Estimates from a network trained on simulations for known or invented materials

* AlAsO6Ti [Pmn2_1], point defect F_i: ML-r2SCAN, against HSE06's band edges defect's deepest level, from the nearer band edge 1.54 eV
* Ca3Ga3Pd [C2/m]: ML-r²SCAN interband ε2 (0.75 eV) 43.5
* CuMg2NZn [P2_1/m]: ML-r2SCAN+rVV10 reflectance (650 nm) 58.5 %
* K9Pa3RbS20SbSn6 [C2/m]: ML-r2SCAN+rVV10 distance to the next valence band 0.173 eV